Machine-learning estimates, not calculations

## Rh (001) on top of YF3 (111)
ML-r2SCAN+rVV10 results
remark: this method failed a lab check: a work of adhesion's change between two substrates
ideal work of separation: 0.74 J m⁻²

## inverse perovskite Ti3AlN (100)/1T-PtTe2 (0001)
ML-r2SCAN+rVV10 results
ideal work of separation: 1.41 J m⁻²

## P6222 NbSi2(0001) on P63/mmc Ti2GaN(0001)
ML-r2SCAN+rVV10 results
ideal work of separation: 4.9 J m⁻²

## hexagonal Re (0001)/hexagonal BeO (0001)A
ML-r2SCAN+rVV10 results
remark: this method failed a lab check: work of separation
ideal work of separation: 2.15 J m⁻²

## Fm-3m Ba2MgWO6(100) on Fm-3m BaO(100)
ML-r2SCAN+rVV10 results
ideal work of separation: 2.71 J m⁻²

## Rh (001) on top of Ti-ended Ti2SnC (0001)
ML-r2SCAN+rVV10 results
remark: this method has passed no lab check, and failed one on pairs that react
ideal work of separation: 6.25 J m⁻²

## cubic BaNbO3 (100)/tetragonal Cu2S (101)
ML-r2SCAN+rVV10 results
remark: this method failed a lab check: work of separation
ideal work of separation: 1.41 J m⁻²

## hexagonal YSF (0001)/rhombohedral RbLuSe2 (0001)
ML-r2SCAN+rVV10 results
ideal work of separation: 1.05 J m⁻²

## tetragonal NbP (101)/cubic KCl (110)
ML-r2SCAN+rVV10 results
remark: this method failed a lab check: work of separation
ideal work of separation: 0.53 J m⁻²

## cubic HfO2 (110)/SiO2 (100) [P4_12_12]
ML-r2SCAN+rVV10 results
ideal work of separation: 2.96 J m⁻²

## hexagonal HfB2 (10-11)/cubic RuTe2 (111)
ML-r2SCAN+rVV10 results
remark: this method failed a lab check: work of separation
ideal work of separation: 1.97 J m⁻²

## cubic V3Sb (110)/orthorhombic Ba2ZnBi2 (010)
ML-r2SCAN+rVV10 results
remark: this method failed a lab check: work of separation
ideal work of separation: 1.71 J m⁻²

## CuPd (110) on top of SnO (001)
ML-r2SCAN+rVV10 results
remark: this method failed a lab check: a work of adhesion's change between two substrates
ideal work of separation: 1.81 J m⁻²

## full-Heusler Co2MnSn (110)/orthorhombic Zn2SnO4 (010) [spinel (110)]
ML-r2SCAN+rVV10 results
remark: this method failed a lab check: work of separation
ideal work of separation: 2.85 J m⁻²

## hexagonal Sr (10-11)/rhombohedral Cs2O (10-14)
ML-r2SCAN+rVV10 results
remark: this method failed a lab check: work of separation
ideal work of separation: 0.88 J m⁻²

## I4/mcm Hf2Si(211) on Im-3m Na(110)
ML-r2SCAN+rVV10 results
ideal work of separation: 1.16 J m⁻²